ML estimates for materials that may not exist (not simulated directly)

At the ML-r2SCAN+rVV10 level, a-SiBaOxNy (Si:Ba = 69:31, O:N = 64:36) (remark: a learned potential made the glass) shows a density of 3.8 g/cm³.
According to ML-r2SCAN with HSE06 band edges, barium-site potassium in barytocalcite BaC2CaO6 (remark: further charges may be stable) has a transition level above valence band (0/-1) of 1.4 eV.
At the ML model of a learned potential level, a-Si0.1As0.47Se0.43 shows a density of 3.9 g/cm³.
At the ML-DFT (r2SCAN) level, Rb3NaAg2H6 [P-3m1] shows an electron effective mass of 0.6 m_e.